Estimated by a model fitted to DFT

* D03 LaMg$_{3}$(110) on a hexagonal Mo$_{2}$GaC(10$\bar{1}$0) substrate: ML-r2SCAN+rVV10 work of separation 2.31 J/m²
* Ama2 Sr2GeSe4(100) on I-42d CuGaS2(110): ML-r2SCAN+rVV10 work of separation 0.71 J/m²